Formula & Space group & System & Functional & Remark & ε(+/0) − Ev [eV] \\
\hline
Mg5Se4S & R-3m & Cl substituting for S & ML-r²SCAN with HSE06 band edges & further charges may be stable & 2.74 \\
Ge & Fd-3m & substitutional vanadium dopant & ML-r²SCAN with HSE06 band edges & further charges may be stable & 0.03 \\